# A fitted model's guesses for real and hypothetical materials (not first-principles results)

With ML-hybrid DFT (HSE06), we obtain for I_Se in wurtz-stannite CdCu2Se4Si (remark: further charges may be stable) a transition level ε(+1/0) measured from the VBM of 1.51 eV.
With ML-hybrid DFT (HSE06), we obtain for V_N in MgN4P2 (I-42d, #122) (remark: further charges may be stable) a transition level ε(+1/0) measured from the VBM of 2.65 eV.
Calculations on O_i in vanadyl trifluoride (Cmcm, #63) with ML-r²SCAN+rVV10 with HSE06 band edges (remark: further charges may be stable) yield a transition level ε(+1/0) measured from the VBM of 2.30 eV.
Calculations on V_F in Ca7FGe4NbO17 (Pc, #7) with ML-r²SCAN with HSE06 band edges (remark: further charges may be stable) yield a transition level ε(+1/0) measured from the VBM of 4.35 eV.
With ML-r²SCAN with HSE06 band edges, we obtain for N on O's site in GeO2 (P64) (remark: further charges may be stable) a transition level ε(+1/0) measured from the VBM of 1.35 eV.
Calculations on Si_Ga in ordered Ga0.2Al0.8P (Imm2, #44) with ML-hybrid DFT (HSE06) (remark: further charges may be stable) yield a transition level ε(+1/0) measured from the VBM of 2.26 eV.
With ML-hybrid DFT (HSE06), we obtain for S_Be in Be2Ca15S19Sn3Te (P2_1/c, #14) (remark: further charges may be stable) a transition level ε(+1/0) measured from the VBM of 0.24 eV.
Calculations on Sb_Ge in Al6Ge5 (R-3c, #167) with ML-hybrid DFT (HSE06) (remark: further charges may be stable) yield a transition level ε(+1/0) measured from the VBM of 0.83 eV.